These calculated values have been blurred a little, so none is exact

With approximate HSE, we obtain for Al on Si's site next to F on O's site in HfSiO4 in I41/amd a (+/0) donor level above the valence band of 0.13 eV.
With approximate HSE, we obtain for the Hᵢ–Pd_Si complex in Si a pair binding energy (isolated defects minus complex) for Pd_Si′ + Hᵢ• -> (Pd_Si-Hᵢ)× of 1.46 eV.
Calculations on the Sr_La–Al_La complex in A-La₂O₃ with approximate HSE (remark: the host may rearrange around Al_La–Sr_La(+1)) yield a pair binding energy (isolated defects minus complex) for Al_La• + Sr_La× -> (Al_La-Sr_La)• of 0.16 eV.
Calculations on the S_O–Mg_Hf complex in m-HfO₂ with approximate HSE yield a (0/2-) transition level above the valence band of 2.71 eV.
Calculations on the Al_Ge–Al_Ge complex in α-quartz GeO₂ in P3₁21 with approximate HSE yield a (-/2-) double acceptor level above the valence band of 3.03 eV.
Calculations on the Hᵢ–Ti_Mo complex in 2H-MoS₂ with approximate HSE yield a pair binding energy (isolated defects minus complex) for Ti_Mo′ + Hᵢ• -> (Ti_Mo-Hᵢ)× of 0.86 eV.
Calculations on Ar hopping between interstitial positions in fluorite-type CaF₂ in Fm3̄m (charge state 0) with approximate r²SCAN yield a 3D migration energy barrier Em of 1.04 eV.
With approximate HSE, we obtain for Be on Al's site next to C on N's site in wurtzite AlN in P63mc (remark: Be_Al–C_N(+4) may not be converged) a (4+/0) transition level above the valence band of 1.38 eV.